Rough figures, taken from calculations and perturbed at random.

Approximate DFT-HSE06 binding energy (positive if they attract) (between neutral defects) for a vacancy–Mg defect pair (Vac_Si–Mg_Si) in 4H-SiC (remark: Mg_Si–v_Si(0) can rearrange into a lower defect; Mg_Si–v_Si can rearrange into a lower defect; v_Si can rearrange into a lower defect): about 1.24 eV.
Note on the In0.5Al0.5As/In0.5Ga0.5As(001) heterojunction with an interfacial P_As defect (0.72·10¹⁴ at./cm²): shift of the band offsets (In0.5Al0.5As less In0.5Ga0.5As) with approximate DFT-r2SCAN is 0.00 eV.
The migration barrier (along [0 1 0]) for Cl migration by the vacancy mechanism in Al2O3 (C2/m, θ-phase, on O's site, paired with a vacancy of O, charge +1) (remark: At the highest saddle the closed shell isn't the lowest electronic state), according to approximate DFT-HSE06, is 4.93 eV.
As for Ga_Si at the a-Ti0.50Si0.50/Si contact (sample 6, plane 1, site 3, neighbours: 4 Ti, 2 Si), the shift of the electron barrier with approximate HSE06 with spin–orbit coupling comes out at about 0.1 eV.
For the binding energy (positive if they attract) (between neutral defects) for a N–Ti defect pair (N_i–Ti_Hf) in m-HfO2 (remark: Ti_Hf–N_i can rearrange into a lower defect; N_i can rearrange into a lower defect), the approximate DFT-HSE06 value is about 0.65 eV.
Going by approximate DFT-HSE06, the migration barrier (in all three dimensions) for migration of the Ti_Cd–Vac_Cd pair in CdTe (neutral) should be about 1.55 eV.
The approximate DFT-HSE06 value of the segregation energy (from the interior of Si0.25Ge0.75) for the Ge/Si0.25Ge0.75(001) heterojunction with an interfacial Ge or Si atom replaced by Mg (1.59·10¹⁴ at./cm²) (remark: the alloy is an ordered stand-in) is about -0.2 eV.
Note that the approximate DFT-r2SCAN transition level above valence band (+5/+4) for a N–La defect pair (N_O–La_Zr) in monoclinic ZrO2 (remark: the host may rearrange around La_Zr–N_O(+5); La_Zr–N_O(+5) may not be converged; the host may rearrange around La_Zr–N_O(+4)) is -0.6 eV.
With approximate DFT-HSE06, the transition level below conduction band (+1/0) for a P substitutional in cubic diamond (C) is about 0.0 eV.
In the approximate DFT-r2SCAN description of scandium sitting on gallium or indium sites where the In0.5Ga0.5P layer meets the underlying GaAs(001) (1.56·10¹⁴ at./cm²), the energy relative to the main interface site (in place of Ga, in the fourth atomic layer of GaAs) is about 0.4 eV.
The binding energy (positive if they attract) (Ti_Hf(-2) + H_i(-1) → Ti_Hf–H_i(-3)) for a H–Ti defect pair (H_i–Ti_Hf) in HfO2 (#29), according to approximate DFT-HSE06, is about -0.1 eV.
When the AlAs0.3125P0.6875/GaAs0.8125Sb0.1875 heterojunction, strained to GaAs (001) is treated with approximate HSE06 with spin–orbit coupling, the electron barrier from the first layer into the second is 0.01 eV.
With approximate DFT-HSE06, the transition level above valence band (+1/0) for a Mg–Be defect pair (Mg_B–Be_B) in hexagonal BN (remark: the host may rearrange around Be_B–Mg_B(+1); Be_B–Mg_B(0) has rearranged away from the named sites) is 0.35 eV.
Estimated conduction offset (film less substrate) for cubic Ge(100) on rhombohedral KLaTe2(01-12) (approximate r2SCAN+rVV10 with HSE06 band edges): -0.23 eV.
